Q: What does ML-r2SCAN meta-GGA give for TiMnRhPt (F-43m, #216)?
A: The plasma frequency is 4.58 eV.

Task: estimate the ML-r2SCAN meta-GGA result for Ba2Ga2Ge2P (C2/m, #12).
Answer: plasma frequency 3.22 eV

Task: estimate the ML-r2SCAN meta-GGA result for Sc2CuAl3 (Pmm2).
Answer: plasma frequency 4.53 eV

Task: estimate the ML-r2SCAN meta-GGA result for Li6SiSnC4 (P-3m1, #164).
Answer: plasma frequency 4.01 eV

Q: What does ML-r2SCAN meta-GGA give for Au5Co (C2/m)?
A: The plasma frequency is 5.31 eV.

Q: What does ML-r2SCAN meta-GGA give for LaRhCuAl5 (Imm2, #44)?
A: The plasma frequency is 4.72 eV.

Q: What does ML-r2SCAN+rVV10 give for La3Sb5 (I-4m2, #119)?
A: The plasma frequency is 3.43 eV.

Task: estimate the ML-r2SCAN meta-GGA result for MgMnFeCo4Al (P4/mmm, #123).
Answer: plasma frequency 3.32 eV

Task: estimate the ML-r2SCAN meta-GGA result for Sr13La2 (P-1, #2).
Answer: plasma frequency 1.36 eV

Q: What does ML-r2SCAN meta-GGA give for Ti5Mn15Bi12C2 (P-31m, #162)?
A: The plasma frequency is 2.09 eV.

Q: What does ML-r2SCAN+rVV10 give for Zr10In3Sn3 (P-62m, #189)?
A: The plasma frequency is 2.34 eV.

Task: estimate the ML-r2SCAN meta-GGA result for Y12TaNiB4 (R3m, #160).
Answer: plasma frequency 1.34 eV

Task: estimate the ML-r2SCAN meta-GGA result for LaMg5In7 (I-4m2).
Answer: plasma frequency 4.56 eV

Task: estimate the ML-r2SCAN meta-GGA result for MgTi16MnMo4 (P63/mmc, #194).
Answer: plasma frequency 1.79 eV

Task: estimate the ML-r2SCAN meta-GGA result for BaSc4Al5 (P4/mmm).
Answer: plasma frequency 3.12 eV

Q: What does ML-r2SCAN meta-GGA give for BaCr (P63/mmc, #194)?
A: The plasma frequency is 1.91 eV.

Q: What does ML-r2SCAN meta-GGA give for CaCu4Pd4 (I4/m)?
A: The plasma frequency is 4.46 eV.

Task: estimate the ML-r2SCAN meta-GGA result for Sr2RhAg (Amm2, #38).
Answer: plasma frequency 2.08 eV

Task: estimate the ML-r2SCAN meta-GGA result for VFe11Si4 (R-3m, #166).
Answer: plasma frequency 3.03 eV

Q: What does ML-r2SCAN meta-GGA give for LaRhIrSi2 (I-4m2)?
A: The plasma frequency is 4.04 eV.

Q: What does ML-r2SCAN meta-GGA give for ScMg2As (P4/mmm)?
A: The plasma frequency is 4.62 eV.

Task: estimate the ML-r2SCAN meta-GGA result for Ga2NiPt3Ge4 (P63/mmc, #194).
Answer: plasma frequency 5.40 eV

Q: What does ML-r2SCAN meta-GGA give for Sr2NiMgSn2 (Ibam)?
A: The plasma frequency is 2.44 eV.

Task: estimate the ML-r2SCAN+rVV10 result for K2Th5SnSb7 (P21/c, #14).
Answer: plasma frequency 1.97 eV

Task: estimate the ML-r2SCAN+rVV10 result for CdInGeAs3 (Cm, #8).
Answer: plasma frequency 0.58 eV

Task: estimate the ML-r2SCAN meta-GGA result for CuSi (Cmcm, #63).
Answer: plasma frequency 5.79 eV

Q: What does ML-r2SCAN meta-GGA give for SmAl6Ge4 (P-6m2, #187)?
A: The plasma frequency is 4.61 eV.

Task: estimate the ML-r2SCAN meta-GGA result for MgZn2Al2Ge2 (P63/mmc).
Answer: plasma frequency 4.01 eV

Task: estimate the ML-r2SCAN+rVV10 result for SrRhB (P4/nmm, #129).
Answer: plasma frequency 1.86 eV

Task: estimate the ML-r2SCAN meta-GGA result for Zr8Co2RhCu (C222, #21).
Answer: plasma frequency 2.33 eV

Q: What does ML-r2SCAN meta-GGA give for LuHgGe3Bi3Ru6 (Pmm2, #25)?
A: The plasma energy ħω_p (r2SCAN) is 2.79 eV.

Task: estimate the ML-r2SCAN meta-GGA result for LaPd2 (I4/mmm, #139).
Answer: plasma frequency 4.32 eV